Estimated by a model fitted to DFT

1. film of Co<sub>2</sub>FeSi(110) on MoO<sub>3</sub>(100): ML-predicted r²SCAN+rVV10 (remark: this method failed a lab check: work of separation) work of separation 1.8 J/m²
2. film of LaGa<sub>2</sub>(10-11) on Lu<sub>2</sub>WO<sub>6</sub>(001): ML-predicted r²SCAN+rVV10 (remark: this method failed a lab check: work of separation) work of separation 1.4 J/m²
3. film of hexagonal Co(10-10) on AlB<sub>2</sub>(10-11): ML-predicted r²SCAN+rVV10 work of separation 4.2 J/m²
4. film of Mo<sub>5</sub>Si<sub>3</sub>(110) on β-Co(111): ML-predicted r²SCAN+rVV10 work of separation 4.1 J/m²